Predictions of a model fitted to DFT for materials that may not exist (not first-principles results)

Calculations on germanium-antimony-selenium glass (50 at.% Ge, 28 at.% Sb and 22 at.% Se) with ML-r²SCAN+rVV10 (remark: a learned potential made the glass) yield a Young's modulus of 43.6 GPa.

With ML-HSE06 + spin-orbit coupling, we obtain for In0.25Al0.375Ga0.375As/Al0.5Ga0.5As0.375Sb0.625 on Ge(110) (remark: this method failed a lab check) a hole barrier from the first layer into the second of -0.70 eV.

Calculations on Bi3AgAl2P4O19 (P3, trigonal) with ML-r²SCAN+rVV10 yield an electron effective mass of 2.59 electron masses.

With ML-DFT (r2SCAN), we obtain for InCuY2S4 (Cmcm, orthorhombic) (at 300 K) an isotopically pure lattice thermal conductivity of 1.18 W/(m K).

Calculations on F vacancy in Ba3HfF10 (Cmcm) with ML-r²SCAN with HSE06 band edges (remark: further charges may be stable) yield a transition level above valence band (0/-1) of 8.45 eV.

Calculations on amorphous Si47H53 at 1.830 g/cm³ with ML-r²SCAN+rVV10 (remark: a learned potential made the glass) yield a Young's modulus of 49.0 GPa.

Calculations on Zn2AuSr2P3 (P-1, triclinic) with ML-DFT (r2SCAN) yield a hole mass of 0.39 m_e.

With ML-r²SCAN+D4, we obtain for the (010) surface of GaTeI (Pnnm) an ionization energy of 6.13 eV.